Surrogate-model predictions

Task: estimate the estimated HSE06 hybrid DFT result for the arsenic–sulfur complex (As<sub>Si</sub>–S<sub>Si</sub>) in 4H-SiC (remark: shallow levels aren't counted).
Answer: transition level above valence band (+1/0) 3.04 eV

Task: estimate the ML-HSE06 hybrid DFT result for the carbon–sodium complex (C<sub>N</sub>–Na<sub>i</sub>) in AlN (remark: shallow levels aren't counted).
Answer: transition level above valence band (+4/+2) 0 eV

Q: What does ML-estimated HSE06 hybrid DFT give for C on O's site next to N on O's site in beta-Ga2O3 [C2/m] (remark: shallow levels aren't counted)?
A: The transition level above valence band (+3/+1) is 2.63 eV.

Task: estimate the estimated HSE06 hybrid DFT result for the barium–phosphorus complex (Ba<sub>Zr</sub>–P<sub>O</sub>) in monoclinic ZrO<sub>2</sub> [P2<sub>1</sub>/c] (remark: shallow levels aren't counted).
Answer: transition level above valence band (-1/-3) 3.31 eV

Q: What does ML-HSE06 hybrid DFT give for the indium–zinc complex (In<sub>Mg</sub>–Zn<sub>Mg</sub>) in MgO (remark: shallow levels aren't counted)?
A: The transition level above valence band (+2/+1) is 0.53 eV.

Task: estimate the surrogate HSE06 hybrid DFT result for O on N's site next to S on N's site in beta-Si3N4 [P63/m] (remark: shallow levels aren't counted).
Answer: transition level above valence band (+2/0) 3.06 eV

Q: What does estimated HSE06 hybrid DFT give for the beryllium–yttrium complex (Be<sub>Ga</sub>–Y<sub>In</sub>) in InGaZnO<sub>4</sub> [P2/m] (modeled as an ordered alloy) (remark: shallow levels aren't counted)?
A: The transition level above valence band (0/-1) is 0.8 eV.

Task: estimate the estimated HSE06 hybrid DFT result for the nitrogen–carbon complex (N<sub>Sb</sub>–C<sub>i</sub>) in GaSb (remark: shallow levels aren't counted).
Answer: transition level above valence band (+2/0) 0.04 eV

Q: What does ML-predicted HSE06 hybrid DFT give for Sc on Al's site next to interstitial Li in α-Al2O3 [R-3c] (remark: shallow levels aren't counted)?
A: The transition level above valence band (+1/-1) is 6.98 eV.

Q: What does ML-HSE06 hybrid DFT give for the arsenic–bromine complex (As<sub>Te</sub>–Br<sub>Te</sub>) in CdTe (remark: shallow levels aren't counted)?
A: The transition level above valence band (+2/0) is 0.02 eV.

Q: What does ML-predicted HSE06 hybrid DFT give for interstitial H next to interstitial N in rhombohedral LaAlO3 [R-3c] (remark: shallow levels aren't counted)?
A: The transition level above valence band (+2/0) is 2.09 eV.

Task: estimate the estimated HSE06 hybrid DFT result for the gallium–potassium complex (Ga<sub>Hf</sub>–K<sub>i</sub>) in HfZrO<sub>4</sub> [Pc] (modeled as an ordered alloy) (remark: shallow levels aren't counted).
Answer: transition level above valence band (0/-2) 5.05 eV

Q: What does ML-predicted HSE06 hybrid DFT give for the beryllium–fluorine complex (Be<sub>B</sub>–F<sub>N</sub>) in hexagonal BN (remark: shallow levels aren't counted)?
A: The transition level above valence band (0/-1) is 4.19 eV.

Task: estimate the surrogate HSE06 hybrid DFT result for Li on Si's site next to interstitial Li in α-quartz SiO2 [P3221] (remark: shallow levels aren't counted).
Answer: transition level above valence band (+2/+1) 0.35 eV

Task: estimate the surrogate HSE06 hybrid DFT result for the fluorine–fluorine complex (F<sub>i</sub>–F<sub>i</sub>) in cubic CeO<sub>2</sub> (remark: shallow levels aren't counted).
Answer: transition level above valence band (0/-2) 1.41 eV

Q: What does ML-predicted HSE06 hybrid DFT give for In on W's site next to Mg on W's site in 2H-WSe2 [P63/mmc] (remark: shallow levels aren't counted)?
A: The transition level above valence band (-1/-2) is 0.67 eV.

Task: estimate the ML-HSE06 hybrid DFT result for the tantalum–carbon complex (Ta<sub>Ga</sub>–C<sub>i</sub>) in GaN (remark: shallow levels aren't counted).
Answer: transition level above valence band (+4/+3) 0.13 eV

Q: What does ML-predicted HSE06 hybrid DFT give for the strontium–yttrium complex (Sr<sub>Zn</sub>–Y<sub>Zn</sub>) in zinc-blende ZnS (remark: shallow levels aren't counted)?
A: The transition level above valence band (+1/0) is 3.25 eV.

Task: estimate the ML-predicted HSE06 hybrid DFT result for the calcium–nickel complex (Ca<sub>Hf</sub>–Ni<sub>Hf</sub>) in monoclinic HfO<sub>2</sub> (remark: shallow levels aren't counted).
Answer: transition level above valence band (-3/-4) 2.28 eV